Machine-learning estimates, not calculations

[surrogate r2SCAN+rVV10] cubic NaF(100)/antifluorite Li₂O(111) interface: work of separation per unit area = 0.34 J/m^2
[surrogate r2SCAN+rVV10] Im-3m Na(110) on Pnma TiSi(001): work of separation per unit area = 1.17 J/m^2